Neural-network predictions for materials that may not exist (not simulated directly).

ML-r2SCAN+U run on WO2 [P21/c], (11-2) surface finished: ionization energy = 4.9 eV
ML-r2SCAN+rVV10 run on amorphous Zr62Sc38 oxide (remark: a learned potential made the glass) finished: density = 5.0 g/cm³
ML-r2SCAN+rVV10 run on a-Zr27.8Ba8.3O63.9 (remark: a learned potential made the glass) finished: density = 5.4 g/cm³
ML-r2SCAN+rVV10 run on Sr2ScO3Cl [C2/m, #12], (100) slab finished: surface energy = 0.5 J/m2
ML-DFT (r2SCAN) run on WCo5Zr4 [P4/mmm] finished: plasma frequency = 3.5 eV
ML-r2SCAN+rVV10 run on bilayer SnCl2 (remark: this method failed a lab check) finished: work of separation = 0.25 J/m²
ML-r2SCAN+rVV10 run on HgTe [F-43m], Hg and Te on each other's sites, charge: 0 finished: energy to exchange two nearby atoms = 2.7 eV
ML-DFT (r2SCAN) run on solid solution of zirconium in rhodium at a temperature of 500 K finished: free energy of segregation to grain boundaries = -0.6 eV
ML-DFT (r2SCAN) run on LiSc2CoC4 [C2/m, #12] finished: phonon-limited resistivity at 300 K = 50 μΩ cm
ML-DFT (r2SCAN) run on Au2Bi on diamond(001) finished: interface energy = 4.5 J/m²
ML-hybrid DFT (HSE06) run on ordered Hg0.75Cd0.25S [Pmn21, #31], indium incorporated on the cadmium sublattice (remark: further charges may be stable) finished: transition level above valence band (+1/0) = 0.9 eV
ML-r2SCAN+rVV10 run on Pmmn Cu3Ge(001) on Fm-3m Ag(111) (remark: this method failed a lab check) finished: work of separation = 2.1 J/m²
ML-rev-vdW-DF2 run on Sr2In2S5 [P-3m1] finished: predicted band gap = 0.4 eV
ML-DFT (r2SCAN) run on Mn3FeGe3 [P-1, #2] finished: phonon-limited resistivity at 300 K = 79 μΩ cm
ML-DFT (r2SCAN) run on ZnTiSb2O6 [P1, #1] finished: predicted band gap = 2.7 eV
ML-HSE06 + SOC run on Al0.5Ga0.5As0.5625Sb0.4375/ZnS0.1875Se0.75Te0.0625 interface, coherently strained to (001)-oriented InP (remark: this method failed a lab check) finished: hole barrier from the first layer into the second = 0.9 eV
ML-DFT (r2SCAN) run on TiCaCu [Pnma, #62] finished: plasma frequency = 1.9 eV
ML-DFT (r2SCAN) run on Mg2MnGa [I4/mmm, #139] finished: shear modulus = 35 GPa
ML-DFT (r2SCAN) run on MgNi on amorphous SiO2 (remark: a learned potential made the glass; this method failed a lab check) finished: effective work function = 3.4 eV
ML-DFT (r2SCAN) run on Mg3Ti12Zn2In3 [P21/m] finished: bulk modulus = 91 GPa
ML-DFT (r2SCAN) run on LiB13Si2 [Imma, #74] (remark: without LO-TO splitting) finished: top optical phonon = 1119 cm-1
an ML model of a learned potential run on a-Si20.5Sc10.8La4.7O64.1 finished: density = 3.3 g/cm³
ML-r2SCAN+rVV10 with HSE06 band edges run on P63/mmc Re(0001) on Fm-3m BaS(100) (remark: this method failed a lab check) finished: electron barrier = 0.2 eV
ML-r2SCAN+rVV10 with HSE06 band edges run on Mg2ZnTe3 [Cc, #9], zinc-on-tellurium antisite defect, at the allowed chemical potentials that minimize its formation energy (remark: further charges may be stable) finished: formation energy with Fermi level in mid gap = 3.0 eV